Estimates for ideal, clean interfaces

We ran estimated r2SCAN+rVV10 on orthorhombic SrSn (010) on top of hexagonal BeO (10-10) (remark: this method failed a lab check: work of separation) and found that its work of separation per unit area is 0.63 J/m2.
We ran estimated r2SCAN+rVV10 on tetragonal AgGaS2 (101) on top of tetragonal Ba2OTe (001) and found that its work of separation per unit area is 0.62 J/m2.
We ran estimated r2SCAN+rVV10 on R3m NiS(11-20) on P212121 BaSiO3(001) (remark: this method failed a lab check: work of separation) and found that its work of separation per unit area is 0.55 J/m2.
When rhombohedral Ti5Al2C3 (0001) on top of cubic AlP (111)A is calculated with estimated r2SCAN+rVV10 (remark: this method failed a lab check: work of separation), the work of separation per unit area is 3.22 J/m2.